Values estimated by a neural network for materials that may not exist (not simulated directly):

single-layer arsenene/Cu (111) interface; ML-r²SCAN+rVV10; unrelaxed work of separation W_sep 1.22 J m-2
single-layer MoSSe (S side down)/Mg (0001) interface; ML-r²SCAN+rVV10; unrelaxed work of separation W_sep 0.70 J m-2
single-layer SnS2/Fe (110) interface; ML-r²SCAN+rVV10; unrelaxed work of separation W_sep 5.84 J m-2
single-layer ZrS2/PtTe interface; ML-r²SCAN+rVV10; unrelaxed work of separation W_sep 0.29 J m-2
monolayer SnS on TaN(110); ML-r²SCAN+rVV10; unrelaxed work of separation W_sep 3.93 J m-2
monolayer MoS2 on VSe2; ML-r²SCAN+rVV10; unrelaxed work of separation W_sep 0.31 J m-2
single-layer HfSe2/VN (100) interface; ML-r²SCAN+rVV10; unrelaxed work of separation W_sep 0.64 J m-2
single-layer ZrSe3/Al (111) interface; ML-r²SCAN+rVV10; unrelaxed work of separation W_sep 0.98 J m-2
single-layer SnS/Cu (100) interface; ML-r²SCAN+rVV10; unrelaxed work of separation W_sep 1.10 J m-2
single-layer InSe/As (01-12) interface; ML-r²SCAN+rVV10; unrelaxed work of separation W_sep 0.28 J m-2
single-layer HfSe2/Ni (111) interface; ML-r²SCAN+rVV10; unrelaxed work of separation W_sep 1.13 J m-2
single-layer MoS2/Zn (0001) interface; ML-r²SCAN+rVV10; unrelaxed work of separation W_sep 0.47 J m-2
single-layer MoTe2/Pd (110) interface; ML-r²SCAN+rVV10; unrelaxed work of separation W_sep 1.70 J m-2
single-layer ZrS2/TiTe2 interface; ML-r²SCAN+rVV10; unrelaxed work of separation W_sep 0.26 J m-2
single-layer ZrS2/HfN (100) interface; ML-r²SCAN+rVV10; unrelaxed work of separation W_sep 2.18 J m-2
single-layer GaS/Ta2Se interface; ML-r²SCAN+rVV10; unrelaxed work of separation W_sep 0.28 J m-2
single-layer arsenene/Ir (100) interface; ML-r²SCAN+rVV10; unrelaxed work of separation W_sep 2.55 J m-2
single-layer α-In2Se3 (tetrahedral In down)/NiAl (110) interface; ML-r²SCAN+rVV10; unrelaxed work of separation W_sep 0.34 J m-2
single-layer MoSi2N4/NbC (100) interface; ML-r²SCAN+rVV10; unrelaxed work of separation W_sep 0.46 J m-2
single-layer ZrNCl/W (111) interface; ML-r²SCAN+rVV10; unrelaxed work of separation W_sep 0.79 J m-2
single-layer BiOCl/TiSe2 interface; ML-r²SCAN+rVV10; unrelaxed work of separation W_sep 0.22 J m-2
single-layer HfSe2/Tl (0001) interface; ML-r²SCAN+rVV10; unrelaxed work of separation W_sep 0.55 J m-2
single-layer PdS2/ZrSiSe interface; ML-r²SCAN+rVV10; unrelaxed work of separation W_sep 0.28 J m-2
single-layer PdSe2/W (100) interface; ML-r²SCAN+rVV10; unrelaxed work of separation W_sep 5.86 J m-2